compound, symmetry, method, electron effective mass [m0]
La3YSe6, P21/c, ML-r2SCAN+rVV10, 1.2
Sn₂ZnY₆S₁₄, P3, ML-r²SCAN, 1.2
MgMnFeTe₂PtO₁₂, P2₁, ML-r2SCAN+U, 4
Ag₂YO₄, C2/c, ML-r²SCAN, 2.3
BiGaO₃, C2/c, ML-r²SCAN, 0.5
MgNiSi2O6, P21/c, ML-r2SCAN+U, 26
OsInY₆Cs₁₀I₂Br₂₀, R-3, ML-r2SCAN+rVV10, 7
Hg₂CdO₆S, P-1, ML-r²SCAN, 0.5
C₂₅H₂₇N₃O₄, P1, ML-r2SCAN+rVV10, 9
NaMnRuF6, P42nm, ML-r²SCAN, 23
BaNa₂SiSe₄, I-42m, ML-r2SCAN+rVV10, 0.5
NiLiAsO₄, Imma, ML-r2SCAN+U, 0.5